1. Ca3 Mg1 Te4 [P6₃/mmc]: ML-r2SCAN+rVV10 shifted to the HSE06 gap index of refraction at 589 nm for light polarized perpendicular to the c-axis 2.67
2. Rb2NaCd2Cl7 [I4/mmm]: ML-r2SCAN+rVV10 shifted to the HSE06 gap index of refraction at 589 nm for light polarized perpendicular to the c-axis 1.71
3. Be1 Cd1 S2 [R3m]: ML-r2SCAN shifted to the HSE06 gap index of refraction at 589 nm for light polarized perpendicular to the c-axis 2.36
4. Ba3CuPa2O9 [P-3m1]: ML-r2SCAN shifted to the HSE06 gap+SOC index of refraction at 589 nm for light polarized perpendicular to the c-axis 2.08
5. K1 Mo2 O8 Pr1 [P4/nnc]: ML-r2SCAN shifted to the HSE06 gap index of refraction at 589 nm for light polarized perpendicular to the c-axis 1.99
6. Fe3 H6 O14 S2 Tl1 [R3̄m]: ML-r2SCAN+U shifted to the HSE06 gap index of refraction at 589 nm for light polarized perpendicular to the c-axis 1.89
7. Ca1 O12 Ra1 Sn2 Te2 [P6̄c2]: ML-r2SCAN shifted to the HSE06 gap index of refraction at 589 nm for light polarized perpendicular to the c-axis 1.83
8. Ca2 Ge1 N4 Zr1 [R3̄m]: ML-r2SCAN shifted to the HSE06 gap index of refraction at 589 nm for light polarized perpendicular to the c-axis 2.91
9. Ca3 Mg1 O8 Si2 [P3̄m1]: ML-r2SCAN shifted to the HSE06 gap index of refraction at 589 nm for light polarized perpendicular to the c-axis 1.73
10. Ca3 Fe2 O18 Zr6 [R3̄c]: ML-r2SCAN+U shifted to the HSE06 gap index of refraction at 589 nm for light polarized perpendicular to the c-axis 2.06
11. C1 N2 Na2 [I4/mmm]: ML-r2SCAN shifted to the HSE06 gap index of refraction at 589 nm for light polarized perpendicular to the c-axis 1.58
12. Bi1 O3 Y1 [R3c]: ML-r2SCAN+U shifted to the HSE06 gap index of refraction at 589 nm for light polarized perpendicular to the c-axis 2.25
13. Cl1 Cs1 F8 [P4/nmm]: ML-r2SCAN shifted to the HSE06 gap index of refraction at 589 nm for light polarized perpendicular to the c-axis 1.66
14. Rb4 S8 Sc1 Y3 [R3̄m]: ML-r2SCAN shifted to the HSE06 gap index of refraction at 589 nm for light polarized perpendicular to the c-axis 2.30
15. La3LuBeSe7 [P63]: ML-r2SCAN shifted to the HSE06 gap index of refraction at 589 nm for light polarized perpendicular to the c-axis 2.90
16. K3 O8 Sb2 Ta1 [P3̄m1]: ML-r2SCAN+U shifted to the HSE06 gap index of refraction at 589 nm for light polarized perpendicular to the c-axis 1.94
17. Ba1 Cl3 Fr1 [P4/mbm]: ML-r2SCAN shifted to the HSE06 gap+SOC index of refraction at 589 nm for light polarized perpendicular to the c-axis 1.66
18. Ag2CaO2 [P3]: ML-r2SCAN shifted to the HSE06 gap index of refraction at 589 nm for light polarized perpendicular to the c-axis 2.55
19. Br1 I1 [P4₂/ncm]: ML-r2SCAN+rVV10 shifted to the HSE06 gap index of refraction at 589 nm for light polarized perpendicular to the c-axis 2.73
20. LiZnScF6 [P-31c]: ML-r2SCAN+U shifted to the HSE06 gap index of refraction at 589 nm for light polarized perpendicular to the c-axis 1.49
21. Cl9 Fr3 Pt2 Te1 [R3]: ML-r2SCAN shifted to the HSE06 gap+SOC index of refraction at 589 nm for light polarized perpendicular to the c-axis 2.40
22. Ba3CoZn2O6 [P-3m1]: ML-r2SCAN shifted to the HSE06 gap index of refraction at 589 nm for light polarized perpendicular to the c-axis 2.00
23. ordered Cs₀.₅K₀.₅Te [P6̄2m]: ML-r2SCAN+rVV10 shifted to the HSE06 gap index of refraction at 589 nm for light polarized perpendicular to the c-axis 1.99
24. Mg1 Np1 O6 Si1 [P3̄1c]: ML-r2SCAN shifted to the HSE06 gap index of refraction at 589 nm for light polarized perpendicular to the c-axis 2.11
25. Cu2 Ga1 O4 Ti1 [P3̄m1]: ML-r2SCAN shifted to the HSE06 gap index of refraction at 589 nm for light polarized perpendicular to the c-axis 2.85
26. RbLi2GaCl6 [R-3]: ML-r2SCAN+rVV10 shifted to the HSE06 gap index of refraction at 589 nm for light polarized perpendicular to the c-axis 1.67
27. SrNa2SiO4 [I-42m]: ML-r2SCAN shifted to the HSE06 gap index of refraction at 589 nm for light polarized perpendicular to the c-axis 1.64
28. Br2 Cl1 Cs1 Pb1 [I4/mcm]: ML-r2SCAN shifted to the HSE06 gap+SOC index of refraction at 589 nm for light polarized perpendicular to the c-axis 2.30
29. SbBr3 [R-3]: ML-r2SCAN shifted to the HSE06 gap+SOC index of refraction at 589 nm for light polarized perpendicular to the c-axis 2.65
30. Ca3 Mn2 O9 Se1 [P6₃/mmc]: ML-r2SCAN+U shifted to the HSE06 gap index of refraction at 589 nm for light polarized perpendicular to the c-axis 2.24
31. Cs2PdI4 [P4/ncc]: ML-r2SCAN shifted to the HSE06 gap index of refraction at 589 nm for light polarized perpendicular to the c-axis 2.13
32. O6 Rb1 Sb1 Se1 [P312]: ML-r2SCAN shifted to the HSE06 gap index of refraction at 589 nm for light polarized perpendicular to the c-axis 1.79